Surrogate-model predictions

SrPd5 (10-10) on top of SrAgP (10-10) was studied in estimated r2SCAN+rVV10 (remark: this method failed a lab check: work of separation), where its work of separation equals 2.52 J/m².
Within estimated r2SCAN+rVV10, P21/m Ir4Si5(001) on F-43m ZnSe(100) (remark: this method failed a lab check: work of separation) is found to have a work of separation of 1.4 J/m².
Ni (111) on top of SiC (110) [F-43m] was studied in estimated r2SCAN+rVV10 (remark: this method failed a lab check: work of separation), where its work of separation equals 3.83 J/m².
Within estimated r2SCAN+rVV10, NiSb (10-10) on top of PrB6 (111) is found to have a work of separation of 0.92 J/m².
Fm-3m Fe3Al(111) on Im-3m Cr(110) was studied in estimated r2SCAN+rVV10, where its work of separation equals 4.01 J/m².
Within estimated r2SCAN+rVV10, Co2AlSi2 (01-11) on top of TiRe (111) is found to have a work of separation of 4.63 J/m².
Within estimated r2SCAN+rVV10, Pm-3m ZrRh3(110) on P4/nmm LaCuOS(102) (remark: this method failed a lab check: work of separation) is found to have a work of separation of 2.04 J/m².
Mo3Ge (110) on top of Hf (0001) was studied in estimated r2SCAN+rVV10, where its work of separation equals 4.52 J/m².
P63/mmc Re(0001) on P-3m1 Ge2As2Te5(0001) was studied in estimated r2SCAN+rVV10 (remark: this method failed a lab check: work of separation), where its work of separation equals 1.79 J/m².
Within estimated r2SCAN+rVV10, ZrB2 (0001) on top of Hf3AlN (021) is found to have a work of separation of 6.51 J/m².
Ta3AlC2 (0001) on top of In2Ge2O7 (110) was studied in estimated r2SCAN+rVV10 (remark: this method failed a lab check: work of separation), where its work of separation equals 3.27 J/m².
P63/mcm Zr5Si3(10-10) on R3c BiFeO3(11-20) was studied in estimated r2SCAN+rVV10 (remark: this method failed a lab check: work of separation), where its work of separation equals 4.74 J/m².
Within estimated r2SCAN+rVV10, Pm-3m FeNi3(110) on I-42d CuInS2(101) (remark: this method failed a lab check: work of separation) is found to have a work of separation of 2.52 J/m².
BaAg5 (11-21) on top of Rb2PtC2 (10-10) was studied in estimated r2SCAN+rVV10 (remark: this method failed a lab check: work of separation), where its work of separation equals 0.55 J/m².
Within estimated r2SCAN+rVV10, a Ga (010)/ZrSiO4 (101) stack (remark: this method failed a lab check: a work of adhesion's change between two substrates) is found to have a work of separation of 1.15 J/m².
In (001) on top of BaPd (010) was studied in estimated r2SCAN+rVV10, where its work of separation equals 1.32 J/m².
Cmcm HfTe5(010) on P63/mmc Ti2AlN(10-10) was studied in estimated r2SCAN+rVV10, where its work of separation equals 0.83 J/m².
P4/mmm TiAl(101) on P-6m2 MoP(10-10) was studied in estimated r2SCAN+rVV10, where its work of separation equals 3.44 J/m².
Within estimated r2SCAN+rVV10, LaCd (110) on top of ZrNi3 (10-10) is found to have a work of separation of 3.2 J/m².
Within estimated r2SCAN+rVV10, Ni3Si (110) on top of ZnAl2S4 (100) (remark: this method failed a lab check: work of separation) is found to have a work of separation of 1.85 J/m².
Within estimated r2SCAN+rVV10, Im-3m Mo(100) on Pm-3n Nb3Au(110) is found to have a work of separation of 4.84 J/m².
Within estimated r2SCAN+rVV10, VB2 (10-11) on top of AlInAs2 (112) [zincblende (110)] (remark: this method failed a lab check: work of separation) is found to have a work of separation of 1.39 J/m².
Ge3N4 (10-10) on top of BaZrO3 (110) was studied in estimated r2SCAN+rVV10, where its work of separation equals 1.95 J/m².
Within estimated r2SCAN+rVV10, PtGe (001) on top of RuS2 (100) (remark: this method failed a lab check: work of separation) is found to have a work of separation of 1.62 J/m².
Within estimated r2SCAN+rVV10, Ta (110) on top of KMgH3 (110) (remark: this method failed a lab check: work of separation) is found to have a work of separation of 1.75 J/m².
Within estimated r2SCAN+rVV10, Ru5Si3 (100) on top of CuAl (10-1) is found to have a work of separation of 4.27 J/m².
Within estimated r2SCAN+rVV10, CuS2 (110) on top of ScPt (110) is found to have a work of separation of 3.12 J/m².
Within estimated r2SCAN+rVV10, MoSi2 (110) on top of Na (111) is found to have a work of separation of 1.2 J/m².
I4/m Ta4N5(001) on Pm-3m LaSn3(100) was studied in estimated r2SCAN+rVV10, where its work of separation equals 2.12 J/m².
Within estimated r2SCAN+rVV10, AlInN2 (100) [wurtzite (11-20)] on top of CsF (110) is found to have a work of separation of 0.86 J/m².
Within estimated r2SCAN+rVV10, TiAl3 (101) on top of GaS (0001) (remark: this method failed a lab check: work of separation) is found to have a work of separation of 0.6 J/m².
Ni3Sn4 (20-1) on top of LuIr2 (100) was studied in estimated r2SCAN+rVV10, where its work of separation equals 3.15 J/m².